{"compound": "t-ZrO2", "system": "fluorine substitutional on oxygen", "method": "ML-r2SCAN with HSE06 band edges", "remark": "further charges may be stable", "donor level (0/+1) above E_v [eV]": 5.35}
{"compound": "MgCu2O3", "space_group": "P6_3/m", "system": "oxygen vacancy", "method": "ML-HSE06", "remark": "further charges may be stable", "donor level (0/+1) above E_v [eV]": 1.06}
{"compound": "Ra2ZrSe4", "space_group": "I4/mmm", "system": "radium antisite on the zirconium site", "method": "ML-DD-RSH-CAM", "remark": "further charges may be stable", "donor level (0/+1) above E_v [eV]": 0.48}
{"compound": "Sr6TeS5", "space_group": "C2/m", "system": "fluorine substitutional on tellurium", "method": "ML-r2SCAN+rVV10 with HSE06 band edges", "remark": "further charges may be stable", "donor level (0/+1) above E_v [eV]": 2.88}
{"compound": "CuScSeS", "space_group": "Cc", "system": "terbium substitutional on copper", "method": "ML-r2SCAN with HSE06 band edges", "remark": "further charges may be stable; 4f levels left out", "donor level (0/+1) above E_v [eV]": 1.72}
{"compound": "Ca2ZrO4", "space_group": "Pbam", "system": "chlorine substitutional on oxygen", "method": "ML-r2SCAN with HSE06 band edges", "remark": "further charges may be stable", "donor level (0/+1) above E_v [eV]": 4.88}
{"compound": "GaF3", "space_group": "Cmcm", "system": "sulfur substitutional on fluorine", "method": "ML-r2SCAN with HSE06 band edges", "remark": "further charges may be stable", "donor level (0/+1) above E_v [eV]": 3.45}
{"compound": "SrHfTe3", "space_group": "Pnma", "system": "niobium substitutional on hafnium", "method": "ML-HSE06", "remark": "further charges may be stable", "donor level (0/+1) above E_v [eV]": 0.16}
{"compound": "Ag2Cr2PS6", "space_group": "C2/m", "system": "Sr on Ag's site", "method": "ML-r2SCAN with HSE06 band edges", "remark": "further charges may be stable", "donor level (0/+1) above E_v [eV]": 1.08}
{"compound": "K2PuCl4F2", "space_group": "C2/m", "system": "fluorine vacancy", "method": "ML-DD-RSH-CAM", "remark": "further charges may be stable", "donor level (0/+1) above E_v [eV]": 3.32}
{"compound": "TlHCO2", "space_group": "Pnna", "system": "interstitial Cu", "method": "ML-DD-RSH-CAM", "remark": "further charges may be stable", "donor level (0/+1) above E_v [eV]": 4.33}
{"compound": "In7GaP8", "space_group": "F-43m", "system": "silicon substitutional on gallium", "method": "ML-HSE06", "remark": "further charges may be stable", "donor level (0/+1) above E_v [eV]": 1.42}
{"compound": "P2O5", "space_group": "Pnma", "system": "chlorine substitutional on oxygen", "method": "ML-DD-RSH-CAM", "remark": "further charges may be stable", "donor level (0/+1) above E_v [eV]": 6.65}
{"compound": "Ag2In2TeSe3", "space_group": "C2", "system": "chlorine substitutional on selenium", "method": "ML-r2SCAN+rVV10 with HSE06 band edges", "remark": "further charges may be stable", "donor level (0/+1) above E_v [eV]": 0.93}
{"compound": "La2Si2Sn2O9", "space_group": "P-4m2", "system": "Zr on La's site", "method": "ML-HSE06", "remark": "further charges may be stable", "donor level (0/+1) above E_v [eV]": 2.86}
{"compound": "Rb2Pd3Se4", "space_group": "Fddd", "system": "interstitial Pd", "method": "ML-HSE06", "remark": "further charges may be stable", "donor level (0/+1) above E_v [eV]": 0.27}
{"compound": "Mg2HgCdS4", "space_group": "I-42m", "system": "Al on Mg's site", "method": "ML-HSE06", "remark": "further charges may be stable", "donor level (0/+1) above E_v [eV]": 2.58}
{"compound": "Mn2GaAlO4", "space_group": "P-3m1", "system": "yttrium substitutional on manganese", "method": "ML-HSE06", "remark": "further charges may be stable", "donor level (0/+1) above E_v [eV]": 2.28}
{"compound": "SrNb2TeO8", "space_group": "P2_1/c", "system": "lanthanum substitutional on strontium", "method": "ML-r2SCAN with HSE06 band edges", "remark": "further charges may be stable", "donor level (0/+1) above E_v [eV]": 3.22}
{"compound": "Sc2O3", "space_group": "C2/m", "system": "zirconium substitutional on scandium", "method": "ML-r2SCAN with HSE06 band edges", "remark": "further charges may be stable", "donor level (0/+1) above E_v [eV]": 4.73}
{"compound": "TiS3", "space_group": "Cmcm", "system": "fluorine substitutional on sulfur", "method": "ML-DD-RSH-CAM", "remark": "further charges may be stable", "donor level (0/+1) above E_v [eV]": 0.92}
{"compound": "IrNaO2", "space_group": "P6_3/mmc", "system": "interstitial iridium", "method": "ML-r2SCAN with HSE06 band edges", "remark": "further charges may be stable", "donor level (0/+1) above E_v [eV]": 1.05}
{"compound": "In2TiO5", "space_group": "Pnma", "system": "tin substitutional on indium", "method": "ML-HSE06", "remark": "further charges may be stable", "donor level (0/+1) above E_v [eV]": 3.66}
{"compound": "Rb2BeSe2", "space_group": "Ibam", "system": "selenium antisite on the rubidium site", "method": "ML-HSE06", "remark": "further charges may be stable", "donor level (0/+1) above E_v [eV]": 0.87}
{"compound": "CaZrN2", "space_group": "P4/nmm", "system": "zirconium antisite on the calcium site", "method": "ML-r2SCAN with HSE06 band edges", "remark": "further charges may be stable", "donor level (0/+1) above E_v [eV]": 2.06}
{"compound": "cuprite Cu2O", "system": "terbium substitutional on copper", "method": "ML-r2SCAN with HSE06 band edges", "remark": "further charges may be stable; 4f levels left out", "donor level (0/+1) above E_v [eV]": 1.56}
{"compound": "MgCdSi2P4", "space_group": "I-4", "system": "oxygen substitutional on phosphorus", "method": "ML-r2SCAN with HSE06 band edges", "remark": "further charges may be stable", "donor level (0/+1) above E_v [eV]": 1.29}
{"compound": "YAg3Sc2S6", "space_group": "C2/m", "system": "silver antisite on the yttrium site", "method": "ML-r2SCAN+rVV10 with HSE06 band edges", "remark": "further charges may be stable", "donor level (0/+1) above E_v [eV]": 0.13}
{"compound": "Y3MnS6", "space_group": "Cmc21", "system": "F on S's site", "method": "ML-r2SCAN+rVV10 with HSE06 band edges", "remark": "further charges may be stable", "donor level (0/+1) above E_v [eV]": 1.06}
{"compound": "HgMg3S4", "space_group": "P-43m", "system": "hydrogen at an interstitial site", "method": "ML-DD-RSH-CAM", "remark": "further charges may be stable", "donor level (0/+1) above E_v [eV]": 3.26}
{"compound": "Ga2S3", "space_group": "C2/m", "system": "silicon substitutional on gallium", "method": "ML-HSE06", "remark": "further charges may be stable", "donor level (0/+1) above E_v [eV]": 2.14}
{"compound": "CsSeS3", "space_group": "P1", "system": "S on Se's site", "method": "ML-r2SCAN+rVV10 with HSE06 band edges", "remark": "further charges may be stable", "donor level (0/+1) above E_v [eV]": 0.25}